Surrogate-model predictions

Q: What does estimated HSE06 hybrid DFT give for a defect pair of a tellurium atom occupying a carbon lattice site and interstitial fluorine in 4H-carborundum [P6$_{3}$mc, no. 186] (remark: shallow levels aren't counted)?
A: The ε(+/3+) − E$_{v}$ is 0.02 eV.

Q: What does ML-HSE06 hybrid DFT give for a defect pair of a boron atom occupying a hafnium lattice site and interstitial copper in monoclinic hafnium(IV) oxide (remark: shallow levels aren't counted)?
A: The ε(0/+) − E$_{v}$ is 2.81 eV.

Q: What does estimated HSE06 hybrid DFT give for a defect pair of a beryllium atom occupying a tungsten lattice site and the tungsten vacancy in tungstenite (tungsten(IV) sulfide) [P6$_{3}$/mmc, no. 194] (remark: shallow levels aren't counted)?
A: The ε(-/0) − E$_{v}$ is 0.41 eV.

Q: What does ML-estimated HSE06 hybrid DFT give for a defect pair of a cadmium atom occupying a gallium lattice site and a germanium atom occupying a gallium lattice site in monoclinic gallium sesquioxide (remark: shallow levels aren't counted)?
A: The ε(+/2+) − E$_{v}$ is 0.25 eV.